Li3Sc2NpSe6 (112) surface [C2/m]
functional: ML-r2SCAN+D4
ionization potential (IP): 4.46 eV

Ba0.5Pb0.5HfO3/KNbO3 on KTa0.75Nb0.25O3(001)
functional: an ML model of a dielectric-dependent hybrid with spin–orbit coupling
remark: this method failed a lab check
conduction band offset of KNbO3 with respect to Ba0.5Pb0.5HfO3: -1.52 eV

Ca2Sn(Se4)(OH)6·6H2O [P-1]
functional: ML-r2SCAN+rVV10
bulk modulus: 29.4 GPa

Hf3Al2Zn [R-3m], vacancy-mediated hafnium self-diffusion, path: the easiest
functional: ML-r2SCAN on a learned potential's paths
barrier height for migration: 1.60 eV

InGaAs2 channel with an amorphous AlDyO3 dielectric
functional: ML-r2SCAN with hybrid band edges
remark: a learned potential made the glass; this method failed a lab check; 4f levels left out
conduction band offset of AlDyO3 with respect to InGaAs2: 2.91 eV

bilayer VCl2
functional: ML-r2SCAN+rVV10
remark: this method failed a lab check
work of adhesion (W_ad): 0.203 J/m^2

NaInTi3O8 [Cm]
functional: ML-r2SCAN+U
effective mass of electrons: 3.4 m_e

AgCuZn2Pt2Ge2Te8 [P1]
functional: ML-r²SCAN
bulk modulus: 59 GPa

MgAl2O4(100) [Fd-3m]/CuInTe2(001) [I-42d] heterostructure
functional: ML-r2SCAN+rVV10 with HSE06 band edges
valence band offset of MgAl2O4 with respect to CuInTe2: -4.15 eV

K3Zn5Cu [Imma]
functional: ML-r²SCAN
shear modulus of elasticity: 10.1 GPa

glassy Co30Ge27Ni20P23
functional: ML-r²SCAN
remark: a learned potential made the glass
dens.: 7.05 g/cm^3

Be(0001) bonded to MgWO4(010)
functional: ML-r2SCAN+rVV10
remark: this method failed a lab check
separation work: 0.58 J/m^2

amorphous SiO2/HfO2 stack with an oxide layer whose cations are 50% barium and 50% scandium
functional: ML-r²SCAN
remark: a learned potential made the glass; this method failed a lab check; the HfO2 is largely crystalline
shift in threshold voltage: -0.869 V

CuAu(101) bonded to PdSi(111)
functional: ML-r2SCAN+rVV10
remark: this method failed a lab check
separation work: 2.49 J/m^2

Ca2Cu2O5 [Pnma]
functional: ML-r2SCAN+U
bulk modulus: 86 GPa

Ca2Nb5O9 [P4/mmm], diffusion of interstitial oxygen, path: the easiest
functional: ML-r2SCAN on a learned potential's paths
barrier height for migration: 0.64 eV